| Compound | Functional | Remark | Work of separation [J/m²] |
|---|---|---|---|
| Ba₂ZnO₃(001) [C2/c]/BaPd(010) [Cmcm] interface | ML-r2SCAN+rVV10 | this method failed a lab check | 0.8 |